Surrogate-model predictions

Compound & Space group & System & Functional & Remark & Result \\
\hline
ceria (cerium dioxide) & - & B at the Ce position neighboring the vanadium interstitial & ML-predicted HSE06 & shallow levels aren't counted & acceptor level (0/−) below E$_c$ 0.43 eV \\
Hf0.5Zr0.5O2 in hafnia's polar orthorhombic form, with Hf and Zr in alternate (001) planes & - & Al substituting for Hf next to substitutional Ca on the Zr sublattice & estimated HSE06 & shallow levels aren't counted & transition level below conduction band (0/-1) 4.48 eV \\
alpha-quartz GeO2 & - & first-neighbour pair formed by the Zr-on-Ge substitution and an interstitial Ni atom & ML-estimated HSE06 & shallow levels aren't counted & transition level below conduction band (+1/0) 2.59 eV \\
zinc-blende InP & - & S_P-Na_i pair & surrogate HSE06 & shallow levels aren't counted & charge transition level (+2/0) below the conduction band minimum 0.03 eV \\
crystalline InGaZnO4, with Ga and Zn ordered in rows & - & La_Ga-Y_Ga complex & ML-HSE06 & shallow levels aren't counted & energy of the +1/0 transition below the conduction band bottom 2.63 eV \\
cassiterite (SnO2) & - & nearest-neighbour configuration of a vacant O site and the Mn-on-Sn substitution & surrogate HSE06 & shallow levels aren't counted & charge transition level (+3/+2) below the conduction band minimum 2.58 eV \\
4H-SiC & - & F on C's site next to F on C's site & surrogate HSE06 & shallow levels aren't counted & E_C − ε(+2/0) 0.99 eV \\
cubic Y2O3 & Ia-3 & C on O's site next to W on Y's site & ML-predicted HSE06 & shallow levels aren't counted & transition level below conduction band (+3/+2) 3.23 eV \\
diamond (C) & - & substitutional In on the C site directly beside the V_C defect & estimated HSE06 & shallow levels aren't counted & E_C − ε(+1/0) 4.77 eV \\
β-Si3N4 & - & interstitial Li next to an O interstitial & estimated HSE06 & shallow levels aren't counted & transition level below conduction band (+1/-1) 4.11 eV \\
anatase TiO2 & - & Al_Ti-In_Ti complex & estimated HSE06 & shallow levels aren't counted & distance of the +1/0 level below the conduction band 3 eV \\
theta-Al2O3 & C2/m & beryllium substituting for aluminum paired with a Li_Al substitution & ML-predicted HSE06 & shallow levels aren't counted & depth of the 0/-1 level below the CBM 5.42 eV \\
tetragonal SrTiO3 & - & substitutional Ga on the Ti site in the first coordination shell of Ga on the Sr sublattice & surrogate HSE06 & shallow levels aren't counted & distance of the 0/-2 level below the conduction band 0.16 eV \\
monoclinic HfO2 & - & Li in place of one Hf atom paired with a vacancy on the O site & ML-HSE06 & shallow levels aren't counted & depth of the -1/-2 level below the CBM 0.92 eV \\
h-boron nitride & P6$_{3}$/mmc & defect pair of K at an interstitial site and vanadium at an interstitial site & ML-predicted HSE06 & shallow levels aren't counted & E$_{c}$ − ε(3+/2+) 3.81 eV \\
zinc-blende ZnSe & F-43m & nearest-neighbour pair of one C atom in an interstitial position and Fe at a site normally held by Zn & ML-HSE06 & shallow levels aren't counted & +2/+1 thermodynamic level below the CBM 1.97 eV \\
bixbyite Sc2O3 & - & Ca_Sc-F_O pair & ML-estimated HSE06 & shallow levels aren't counted & transition level below conduction band (0/-1) 0.13 eV \\
wurtzite AlN & P63mc & complex of Mo substituting for Al and S replacing a N atom & ML-predicted HSE06 & shallow levels aren't counted & ε(0/-1) measured down from the conduction band edge 0.66 eV \\
baddeleyite (ZrO2) & - & complex of substitutional Sr on the Zr site and a vacancy on the Zr sublattice at nearest-neighbour separation & surrogate HSE06 & shallow levels aren't counted & ε(0/-2) measured down from the conduction band edge 3.65 eV \\
CaF2 & Fm-3m & Al_Ca-Zr_Ca pair & estimated HSE06 & shallow levels aren't counted & depth of the +2/+1 level below the CBM 2.24 eV \\
wurtzite GaN & - & 1NN complex of one Cu atom in an interstitial position with substitutional Fe on the Ga site & ML-predicted HSE06 & shallow levels aren't counted & transition level below conduction band (+2/+1) 2.47 eV \\
diamond cubic Si & Fd-3m & interstitial Na beside an extra, interstitial Cr atom & ML-predicted HSE06 & shallow levels aren't counted & +2/+1 level below the conduction band minimum 0.48 eV \\
2H-WSe2 & P63/mmc & C on Se's site next to Te on Se's site & surrogate HSE06 & shallow levels aren't counted & distance of the 0/-1 level below the conduction band 0.92 eV \\
monoclinic Ga2O3 & - & complex of a Cu_Ga substitution and hafnium on the gallium site & ML-predicted HSE06 & shallow levels aren't counted & transition level below conduction band (0/-1) 1.8 eV \\